Machine-learning estimates, not calculations

formula, space group, system, theory, remark, result
sapphire (aluminium oxide), -, (N_O–Ta_Al) defect complex, surrogate HSE06, shallow levels aren't counted, (-1/-2) thermodynamic transition level below the conduction band edge 0.28 eV
monoclinic hafnium dioxide, No. 14, (In_Hf–Co_i) defect complex, ML-estimated HSE06, shallow levels aren't counted, (-1/-2) thermodynamic transition level below the conduction band edge 0.49 eV
alpha-SnO, P4/nmm, interstitial C next to interstitial Sn, ML-predicted HSE06, shallow levels aren't counted, (+2/0) thermodynamic transition level below the conduction band edge 0.11 eV
rutile titanium(IV) oxide, No. 136, (Nb_Ti–P_Ti) defect complex, estimated HSE06, shallow levels aren't counted, (0/-1) thermodynamic transition level below the conduction band edge 0.16 eV
wurtzite aluminium nitride, No. 186, (Ga_Al–Sr_Al) defect complex, ML-HSE06, shallow levels aren't counted, (+1/0) thermodynamic transition level below the conduction band edge 4.87 eV
diamond (carbon), -, (N_C–Li_i) defect complex, ML-HSE06, shallow levels aren't counted, (+2/+1) thermodynamic transition level below the conduction band edge 4.23 eV
monoclinic gallia, -, (Li_Ga–Vac_Ga) defect complex, ML-HSE06, shallow levels aren't counted, (+1/0) thermodynamic transition level below the conduction band edge 2.73 eV
m-zirconium oxide, -, (Mg_Zr–K_i) defect complex, estimated HSE06, shallow levels aren't counted, (+1/-1) thermodynamic transition level below the conduction band edge 4.08 eV
wurtzite zinc monoxide, No. 186, (Lu_Zn–Sn_Zn) defect complex, estimated HSE06, shallow levels aren't counted, (+2/+1) thermodynamic transition level below the conduction band edge 0.5 eV
A-type lanthanum(III) oxide, -, (P_O–Cl_i) defect complex, ML-HSE06, shallow levels aren't counted, (+4/+2) thermodynamic transition level below the conduction band edge 3.06 eV
bixbyite yttrium(III) oxide, -, (Ca_Y–Be_i) defect complex, estimated HSE06, shallow levels aren't counted, (+1/-1) thermodynamic transition level below the conduction band edge 0.93 eV
c-indium sesquioxide, -, (C_i–F_i) defect complex, ML-estimated HSE06, shallow levels aren't counted, (+2/+1) thermodynamic transition level below the conduction band edge 0.95 eV
4H-carborundum, -, (Be_i–Co_i) defect complex, ML-estimated HSE06, shallow levels aren't counted, (+1/0) thermodynamic transition level below the conduction band edge 0.62 eV
beta-trisilicon tetranitride, No. 176, (Ag_Si–Ge_Si) defect complex, ML-estimated HSE06, shallow levels aren't counted, (-1/-2) thermodynamic transition level below the conduction band edge 3.6 eV
wurtzite gallium mononitride, -, (La_Ga–Co_i) defect complex, ML-predicted HSE06, shallow levels aren't counted, (+2/+1) thermodynamic transition level below the conduction band edge 1.79 eV
quartz (silicon(IV) oxide), No. 154, (Ca_Si–N_i) defect complex, estimated HSE06, shallow levels aren't counted, (+2/+1) thermodynamic transition level below the conduction band edge 7.23 eV